* monoclinic SnPbGe2Se4 (Pm, no. 6), (1 1 0)-oriented surface: ML-r2SCAN meta-GGA E_surf 0.24 J m-2
* MgGa2SiAs4 (I-42m), (110) surface, from the bulk band edges: ML-HSE06 hybrid DFT ionization potential (IP) 5.45 eV
* Nb(110)/monolayer SnSe2 junction: ML-r²SCAN+rVV10 with HSE06 band edges (remark: this method failed a lab check) n-type SBH 0.59 eV
* LaGa0.25Y0.75O3/SrHfO3 heterostructure, strained to NdScO3 (001): an ML model of a dielectric-dependent hybrid + spin-orbit coupling (remark: this method failed a lab check) barrier height for holes going from LaGa0.25Y0.75O3 to SrHfO3 0.52 eV